# Neural-network predictions for real and hypothetical materials (not first-principles results)

Formula	Method	Remark	n-type Schottky barrier height [eV]
Pt3In/AlP(001) contact	ML-r2SCAN with HSE06 band edges	this method failed a lab check	0.84
NbIr on InAlP2(110)	ML-r2SCAN with HSE06 band edges	this method failed a lab check	0.96
IrO2/β-Ga2O3(100) contact	ML-r2SCAN with HSE06 band edges	this method failed a lab check	1.74
HfN/Si(110) contact	ML-r2SCAN with HSE06 band edges	this method failed a lab check	0.51
Zr2Ga on InAlAs2(110)	ML-r2SCAN with HSE06 band edges	this method failed a lab check	0.36
MgCu2/InGaP2(001) contact	ML-r2SCAN with HSE06 band edges	this method failed a lab check	0.67
LaB6/diamond(100) contact	ML-r2SCAN with HSE06 band edges	this method failed a lab check	4.50
Hf2Cu/6H-SiC(000-1) contact	ML-r2SCAN with HSE06 band edges	this method failed a lab check	0.76
Ti2Ga3/GaN(10-10) contact	ML-r2SCAN with HSE06 band edges	this method failed a lab check	0.65
NbN/Si(111) contact	ML-r2SCAN with HSE06 band edges	this method failed a lab check	0.52
LaGa2/H-terminated diamond(100) contact	ML-r2SCAN with HSE06 band edges	this method failed a lab check	3.62
VSb2/β-Ga2O3(001) contact	ML-r2SCAN with HSE06 band edges	this method failed a lab check	0.46
Rh3Te2/3C-SiC(100) contact	ML-r2SCAN with HSE06 band edges	this method failed a lab check	0.70
HfN/3C-SiC(110) contact	ML-r2SCAN with HSE06 band edges	this method failed a lab check	0.54
V3Ir/AlN(0001) contact	ML-r2SCAN with HSE06 band edges	this method failed a lab check	2.63
ErS/6H-SiC(000-1) contact	ML-r2SCAN with HSE06 band edges	this method failed a lab check; 4f levels left out	2.64
SrVO3/Cd2SeTe(110) contact	ML-r2SCAN with HSE06 band edges	this method failed a lab check	-0.04
Er5Si3/H-terminated diamond(110) contact	ML-r2SCAN with HSE06 band edges	this method failed a lab check; 4f levels left out	4.35
ZrCr2/BP(001) contact	ML-r2SCAN with HSE06 band edges	this method failed a lab check	0.89
ReB2 on In2AsP(001)	ML-r2SCAN with HSE06 band edges	this method failed a lab check	-0.10
HfNi2Si2/Si(100) contact, with Mg segregated at the interface	ML-r2SCAN with HSE06 band edges	this method failed a lab check	0.45
TiPdGe/c-BN(001) contact	ML-r2SCAN with HSE06 band edges	this method failed a lab check	3.09
TiPt8/3C-SiC(110) contact	ML-r2SCAN with HSE06 band edges	this method failed a lab check	0.65
Ca5Si3/InP(100) contact	ML-r2SCAN with HSE06 band edges	this method failed a lab check	0.18